Estimates, from a fitted model

# ML-estimated heat of formation [eV/atom]; ML-estimated atomic volume [Å³]
NpCu4 [C2/m] | -0.08 15.04
UHg3GeO7 | -1.7 15.41
Th5In3 | -0.38 30.5
PuZn3 | -0.30 18.46
UIr2W2O10 | -2.0 12.29
Sr2Pu | 0.02 45.7
U2GeRb4O10 | -2.7 17.62
U8Au [I4/mmm] | -0.05 21.9
Th2Zr4UGeO16 | -3.6 12.80
Cd3Po2I2 | -0.50 36.5
U3Sn | -0.17 23.6
SrPuO3 | -3.4 15.48
Y2.9Th0.1Fe5O12 | -2.6 11.90
Pt2Th | -1.2 20.3
Am2Ni2GeO7 | -2.5 11.63
Np3P | -0.54 21.4